Output of a DFT surrogate for known or invented materials

Formula; Space group; Method; Conduction-band effective mass [mₑ]
orthorhombic ordered CaTe0.5S0.5; No. 26; ML-r2SCAN+rVV10; 0.56
orthorhombic MoGaMn3MgYO11; No. 33; ML-r2SCAN+U; 3.0
monoclinic NiGeRuO5; No. 9; ML-r2SCAN+U; 2.74
orthorhombic ZnCa15S16; No. 35; ML-r2SCAN, without spin-orbit coupling, over all directions; 0.54
trigonal FeTiB2O6; No. 163; ML-r2SCAN+U; 10.4
monoclinic ordered AgGaTe0.5S1.5; No. 6; ML-r2SCAN+rVV10; 0.163
monoclinic EuMg2Cl6; No. 12; ML-r2SCAN+rVV10; 0.60
rhombohedral AlLiNa2F6; No. 146; ML-r²SCAN; 0.60
orthorhombic Ba6Ge5O16; No. 64; ML-r2SCAN+U; 0.44
O30F36S4; P-1; ML-r2SCAN+rVV10; 13.7
orthorhombic C13Li11N3O; No. 64; ML-r2SCAN+rVV10; 0.96
Ag3CrF6; R-3; ML-r²SCAN; 0.59
monoclinic PtNaCl5; No. 15; ML-r2SCAN+rVV10; 1.13
orthorhombic CuGdSnTe2S; No. 63; ML-r2SCAN+rVV10; 0.47
hexagonal NiVTiUO8; No. 173; ML-r2SCAN+U; 10.3
triclinic ordered In0.8Al0.2N; No. 2; ML-r²SCAN; 0.119